Estimates, from a fitted model

For each compound: ML-estimated energy gap [eV]; ML-estimated mean atomic volume [Å³]; ML-estimated formation enthalpy per atom [eV/atom]
CsI0.5Br0.5O3, 4.40 20.0 -0.90
K0.95Rb0.05PrHgO3, 3.12 17.99 -2.11
LaScZn3Se6, 1.62 23.4 -1.38
HoNi0.92Sb0.6P0.4 (F-43m, cubic), 0.31 19.07 -1.06
Fe0.99Zn0.01Br2, 4.05 25.7 -0.84
Sr2LuAl3O8, 6.18 14.15 -3.50
Cu7GeS5I, 1.74 18.18 -0.33
EuHO2, 3.69 11.65 -2.60
LaEuO3, 3.63 15.61 -3.62
Na2S2NO7F, 5.72 13.04 -1.64
KCuS2, 1.46 23.4 -0.70
Rb1.54Cu0.87Ti7.13O16, 2.31 12.48 -3.04
BaGa1.8Cr0.2SnSe6, 1.76 27.9 -0.99
Y2MgMnO6, 2.47 10.95 -3.21
GeICl, 2.96 30.1 -0.57
CsSnBrF2, 3.54 28.2 -2.24
Cu2ZnSn0.25Si0.75S4, 2.44 18.65 -0.67
Mn6AsS5Cl, 2.07 19.30 -0.91
Sm3.2Nd0.8FeBi2S10, 0.84 22.8 -1.53
AlZnAsS, 2.50 21.3 -0.83
TmFe4Ca3N12 (Im-3, cubic), 0.96 12.00 -0.50
NdB66, 0.92 7.73 -0.14
Ca2ZnSi2S7, 3.88 21.9 -1.42
C0.96N0.04 (P63/mmc, hexagonal), 2.28 9.15 0.04